Surrogate-model predictions

Crystal & Case & Functional & Result \\
\hline
monoclinic ZrO2 & empty Zr lattice site and a single Mg atom replacing Zr side by side & ML-predicted HSE06 & energy released by the reaction Mg_Zr(-2) + v_Zr(-2) → Mg_Zr–v_Zr(-4) 0.16 eV \\
monoclinic HfO2 & calcium on the hafnium site beside arsenic replacing a hafnium atom & ML-predicted HSE06 & energy released by the reaction As_Hf(+1) + Ca_Hf(0) → As_Hf–Ca_Hf(+1) 0.78 eV \\